Machine-learning estimates, not calculations

{"formula": "fluorite calcium fluoride", "case": "pair made of P on the Ca site and Zr on the Ca site", "xc": "ML-predicted hybrid DFT (HSE06)", "pairing energy (E_F at midgap, isolated defects minus complex) [eV]": 0.07}
{"formula": "diamond cubic Si", "sg": "Fd-3m", "case": "B on Si's site next to Pd on Si's site", "xc": "ML-predicted hybrid DFT (HSE06)", "remark": "shallow levels aren't counted", "acceptor level (0/−1) above E_v [eV]": 0.7}
{"formula": "beta-gallium(III) oxide", "case": "pair made of Be on the Ga site and a Ni interstitial defect", "xc": "ML-estimated hybrid DFT (HSE06)", "pairing energy (Be_Ga (q = 0) + Ni_i (q = +2) ⇌ (Be_Ga–Ni_i) (q = +2), isolated defects minus complex) [eV]": 0.76}
{"formula": "wurtzite zinc(II) oxide", "sg": "P6_3mc, hexagonal", "case": "pair made of Cl on the O site and In on the Zn site", "xc": "ML-hybrid DFT (HSE06)", "pairing energy (E_F at the CBM, isolated defects minus complex) [eV]": -0.79}